CoFeGa2Y8 (P-1) was studied in ML-DFT (r2SCAN), where its ΔEf equals -0.21 eV atom⁻¹.
Within ML-DFT (r2SCAN), V2CdBa3O9 (P-3m1) is found to have a hole eff. mass of 1.96 m0.